compound  symmetry  method  result
BiAg3Se3  R-3, No. 148  ML-DFT-HSE06  ε_inf 13.0
Cu2SnSiS4  P3121  ML-r²SCANh  ε_inf 7.85
InZn2O4  P3_1, No. 144  ML-DFT-r2SCAN  high-frequency dielectric constant ε_∞ (r2SCAN) 4.99
Co3Si2GeO9  C2/c, No. 15  ML-r²SCAN+U and HSE06  ε_inf 3.28
PdTlPS4  Cc, No. 9  ML-r²SCAN and r²SCAN+rVV10  ε_inf 6.71
EuFe3Ac4O12  R32, No. 155  ML-r²SCAN+U and HSE06  ε_inf 4.75
AgBa5P3  P6_3/mcm, No. 193  ML-DFT-r2SCAN  ε_inf 10.9
Y2CuS2O14Pu2  R3m, No. 160  ML-DFT-HSE06  ε_inf 3.40